Estimates, from a fitted model

Columns: ML-estimated formation enthalpy [eV/atom]; ML-estimated thermal conductivity κ [W/(m K)]
Ir3N = 0.24, 41.7
Hf6Co23 = -0.29, 17.4
V4Ge = -0.31, 15.7
SiS (silicon monosulfide) = -0.59, 10.3
Ca23Y6 = -0.01, 30.8
Cs2MnHgHO6 = -1.31, 0.86
Li12TeP2O14 = -2.41, 2.32
CuP = -0.13, 18.0
Cu0.5Co0.5HF = -1.16, 2.20
Ru23C6 (Fm-3m) = 0.07, 22.6
Pt0.75Ru0.25 = 0.04, 58
Sm0.95Pr0.05CoO2.982 (Pnma) = -2.61, 3.79
KRhF4 = -2.28, 2.36
Na2Tm4Mg3As2Se13 = -1.42, 0.93
NI3 (P6_3) = 0.34, 1.05
SiIrS4 = -0.64, 14.2
Ni3AgI7 = -0.31, 0.91
TbSm2O3Cl3 = -3.44, 2.15
VCo2 = -0.14, 17.2
S2O5 = -1.18, 2.62
Cu3Zr5 = -0.14, 13.5
MoO2F2 = -2.24, 2.54
Li2Be2Sb2C3 = 0.01, 10.8
Ag3BiS3 = -0.21, 0.284